Estimates, from a fitted model

# ML-estimated bulk modulus K [GPa]; ML-estimated highest Raman-active frequency [cm⁻¹]
Si13N2, 100, 674
Sr5As3F, 46, 251
V2GeO5, 160, 837
Ga3TaO7, 170, 916
V6SiSe8, 80, 406
N0.935O0.1Zr0.9, 230, 566
YbZrIn2, 72, 175
Ba2FeRuO6, 140, 704
Pb2SbAsO6, 40, 849
Rb2SmFe2Si2Ge2, 43, 432
Ni0.1Mg0.9H2, 50, 1630
ZnTiF6, 22, 655
PbTmO2I, 50, 551
PrTmO3, 150, 610
Sn0.99Pb0.01, 51, 140
PdMoNb, 220, 258
Sb16I3, 30, 164
Cr2Pd, 180, 291
Ta0.95Sb0.05 (Im-3m), 200, 205
Ir15Si4, 320, 366
Li(FeP3)4, 140, 530
F2 (P63/mmc), 3.9, 1116
Fe0.63Mn0.37, 120, 319
Yb2Zr2S7, 70, 369